Values estimated by a neural network for real and hypothetical materials.

ML-r2SCAN gives Cu4Ti3 in Pm-3m, no. 221 a plasma energy ħω_p of 3.03 eV.

ML-r²SCAN+U gives GeV2MoO10 in P21 a conduction-band effective mass of 3.0 m_e.

ML-r2SCAN gives the (201) face of RbAu(SeO4)2 in C2/m, no. 12 a γ_surf of 0.24 J/m².

ML-r2SCAN predicts that lanthanum in nickel at 600 K has a GB segregation free energy of -2.20 eV.

an ML model of a dielectric-dependent hybrid with spin–orbit coupling gives NaTa0.25Nb0.75O3/Ba0.5Pb0.5Hf0.75Ge0.25O3 on KNbO3(001) (remark: this method failed a lab check) a barrier height for holes going from the first layer to the second layer of -0.50 eV.

ML-r²SCAN+U gives Cu3Mo2WF18 in R-3 a conduction-band effective mass of 6.2 m_e.

ML-r2SCAN gives Hf2Te5 in P21/m, no. 11 a room-temperature resistivity of 113 micro-ohm cm.

ML-r2SCAN predicts that Rb3Sr3AmTa2Al2O14 in P-1, no. 2 has a conduction-band effective mass of 13.7 m_e.